# Predictions of a model fitted to DFT for known or invented materials

formula	space group	system	theory	result
orthorhombic Ti4Mn2Ge5	Ibam, #72	(010) face	ML-RPBE	energy of sulfur adsorption with the revised Perdew–Burke–Ernzerhof (RPBE) functional -1.9 eV
TaMo3C3	Pmma	(001) surface	ML-r2SCAN	adsorption energy of H2O calculated with the r²SCAN functional -0.6 eV
monoclinic Tb2HoPt2	C2/m, #12	(10-1) face	an ML model of the study of adsorption in HSE06+D4 (starting from r²SCAN's structures)	E_ads(H) from HSE06+D4 -0.8 eV
cubic VNi4In	F-43m, #216	(100) face	an ML model of the study of adsorption in HSE06+D4 (starting from r²SCAN's structures)	E_ads(S) from HSE06+D4 -2.6 eV
Mn9Ga12C6Se2S6	P-3m1	(0001) surface	an ML model of the study of adsorption in HSE06 (starting from r²SCAN's structures)	O adsorption energy (HSE06) 2.4 eV
tetragonal LiPd2Ag3	P4/mmm, #123	(112) face	ML-r2SCAN	adsorption energy of H2O calculated with the r²SCAN functional -0.6 eV
orthorhombic Mn2Zn5Sn	Pbam, #55	(010) face	ML-RPBE	energy of adsorption of OH (GGA-RPBE) -0.3 eV
monoclinic Sb2S3 (antimony sulfide)	P2_1/m, #11	(10-1) face	ML-r2SCAN	DFT-r2SCAN adsorption energy of atomic hydrogen 0.8 eV
Mg5Pd3	P63/mcm	(0001) surface	ML-RPBE	energy of carbon adsorption with the revised Perdew–Burke–Ernzerhof (RPBE) functional 3.7 eV
orthorhombic CaMnSiS4	I222, #23	(210) face	ML-RPBE	energy of chlorine adsorption with the revised Perdew–Burke–Ernzerhof (RPBE) functional -0.3 eV
VIrNi2	Amm2	(100) surface	ML-r2SCAN	DFT-r2SCAN adsorption energy of atomic nitrogen -1.0 eV
trigonal WRe2OsC2	P3m1, #156	(0001) face	ML-r2SCAN	DFT-r2SCAN adsorption energy of atomic sulfur -2.7 eV